At the ML-r2SCAN and r2SCAN+rVV10 level, As2TeS2 [P-1] shows a static dielectric constant of 11.5.
At the ML-r2SCAN level, ScNbO4 [P21/c] shows a static dielectric constant of 95.
At the ML-r2SCAN level, NaGaS2 [Pmc21] shows a static dielectric constant of 7.7.
According to ML-r2SCAN and r2SCAN+rVV10, RbNdSiS4 [P21] has a static dielectric constant of 9.0.
At the ML-r2SCAN, with HSE06's ε∞ level, Sc2InW3Se4Cl3O8 [Imm2] shows a static dielectric constant of 11.2.
At the ML-r2SCAN+U and PBEsol+U level, Hf4InC7O20 [P1] shows a static dielectric constant of 9.6.
According to ML-r2SCAN, TaNbCu2O7 [Cmc21] has a static dielectric constant of 32.1.
According to ML-r2SCAN, lithium samarium selenide (LiSmSe2) [P2221] has a static dielectric constant of 17.3.
At the ML-r2SCAN and r2SCAN+rVV10 level, silver lead aluminum selenide (AgPbAlSe4) [Pba2] shows a static dielectric constant of 14.7.
According to ML-r2SCAN, magnesium scandium zirconium nitride (MgSc3ZrN5) [Cm] has a static dielectric constant of 47.0.
At the ML-r2SCAN and HSE06 level, ZnCoBr4O12 [Cc] shows a static dielectric constant of 6.7.
At the ML-r2SCAN+rVV10 level, Be21Cd2Hg3Te28 [P-42m] shows a static dielectric constant of 10.3.
At the ML-r2SCAN level, Na2TiRe2As2O15 [I41/a] shows a static dielectric constant of 11.8.
At the ML-r2SCANh level, CaSi2O5 [Pnma] shows a static dielectric constant of 6.24.
According to ML-HSE06, CaYGaGeO6 [Pc] has a static dielectric constant of 17.9.
At the ML-r2SCAN and r2SCAN+rVV10 level, potassium thallium gold chloride (K2Tl3Au5Cl10) [P2] shows a static dielectric constant of 9.6.
According to ML-r2SCAN+U and HSE06, La2Mn2RuPt2O13 [P-31m] has a static dielectric constant of 18.4.
According to ML-r2SCAN, CuAl3SnAs4Se [P2/c] has a static dielectric constant of 12.3.
According to ML-r2SCAN, SrGe4O9 [C2] has a static dielectric constant of 11.7.
According to ML-r2SCAN and r2SCAN+rVV10, phosphorus pentafluoride (PF5) [C2/c] has a static dielectric constant of 3.62.
At the ML-r2SCANh level, yttrium aluminum phosphide (YAlP2) [P21/m] shows a static dielectric constant of 18.8.
According to ML-r2SCAN, scandium aluminum oxide (ScAl7O12) [R3c] has a static dielectric constant of 11.2.
At the ML-HSE06 level, lithium neodymium osmium oxide (LiNd2OsO6) [P-1] shows a static dielectric constant of 19.0.
At the ML-HSE06 level, BaMnO2At [Cmcm] shows a static dielectric constant of 10.2.